# Values estimated by a neural network (not first-principles results)

Cu2HgGeS4 (Pmn21), interstitial H atom (H_i), in the growth that favours it most by ML-r2SCAN with HSE06 band edges (remark: further charges may be stable) -> formation energy (charge +1, Fermi level at VBM) 0.77 eV
Mg15Ag (P-6m2) by ML-r²SCAN -> elastic modulus c12 27 GPa
Ba(110) coating on NaF(110) by ML-r2SCAN+rVV10 (remark: this method failed a lab check) -> min(W_sep, 2γ_metal) 0.51 J/m²
K2I3O8(IO3) (Pmma) by ML-r2SCAN shifted to the HSE06 gap -> optical absorption coefficient for vertical transitions at a wavelength of 589 nm 0.0 per μm
KZrTi2N3O14 (P2/c) by ML-r2SCAN+rVV10 shifted to the HSE06 gap -> 589 nm birefringence 0.074
Na2CuSiTe4 (I-4) by ML-r2SCAN+rVV10 -> unscreened Drude ħω_p 1.91 eV
Zr3Mn3Ge8Sb2SeS (P4/nmm) by ML-r²SCAN -> magnetic moment per atom 0.001 Bohr magnetons per atom
YSc (Imma) by ML-r²SCAN -> abs. cross section per particle volume (small sphere in water, 700–1350 nm) 6.24 μm²/μm³
Cs2FrMg2F7 (P212121) by ML-r2SCAN with spin–orbit coupling -> linear spin-splitting coefficient for holes 0.0936 eV Å
Y6Zn2Tc2Ru3 (I213) by ML-r²SCAN -> absorptive part of the interband relative permittivity at 1 eV 38.2
Ba3LaBiW2Se12 (R3m) by ML-HSE -> predicted minimum direct band gap 1.21 eV
Na3Be2PO6 (C2/m) by ML-r2SCAN shifted to the HSE06 gap -> optical absorption coefficient for vertical transitions at a wavelength of 589 nm 0.0 per μm
Ba2MnCu3O7 (Pmmm) by ML-r²SCAN -> magnetization 0.004 T
SrMgMn2O6 (0 1 0) (Pmc21) by ML-r2SCAN+U -> ESS − EV (filled surface states) 0.256 eV
Al2Mo3S7O3 (P-1) by ML-r²SCAN -> r²SCAN energy gap without spin-orbit interaction 1.22 eV
Sr2YBiO6 (C2/m) by ML-HSE -> predicted minimum direct band gap 3.94 eV